A fitted model's guesses for real and hypothetical materials (not first-principles results):

Y2CrRh5C2 (P4/mbm) by ML-r2SCAN => VLT (10 nm film) 25.0 %
monoclinic C4H7N3O5S (Cc, monoclinic) by ML-r2SCAN+rVV10 shifted to the HSE06 gap => direct-transition absorption coefficient α(589 nm) 0.0 per μm
orthorhombic BaAc2O4 (Pnma, orthorhombic) by ML-HSE06 => net spin moment 0.000 μB/atom
monoclinic KV3O8 (P21/m, monoclinic), at T = 300 K by ML-r2SCAN => phonon frequency at which cumulative κ_lat reaches 90% of the total 353 cm-1
monoclinic ScSr2Te4 (C2/m, monoclinic) by ML-r2SCAN+rVV10 (remark: probably metallic, and in good metals electrons carry most of the heat) => theoretical minimum κL 0.355 W/(m K)
tetragonal Sc4RuPt (P4/mmm, tetragonal) by ML-r2SCAN => ε2 at 1 eV excluding the intraband (Drude) term 34.6
monoclinic Sm(HF)(BF4)2F (P21/m, monoclinic) by ML-r2SCAN shifted to the HSE06 gap => direct-transition absorption coefficient α(589 nm) 0.0 per μm
trigonal Sc3SnGa2N2 (P3m1, trigonal) by ML-r2SCAN => lateral contraction ratio ν 0.229